Estimated by a model fitted to DFT

HfO2 (Pca21), Ni on Hf's site next to Ti on Hf's site; ML-HSE06; Eb (EF at the CBM, energy cost of separating the pair) -0.58 eV
alpha-Al2O3 (R-3c), Ta on Al's site next to interstitial O; ML-estimated HSE06; Eb (neutral pair from neutral constituents, energy cost of separating the pair) 5.42 eV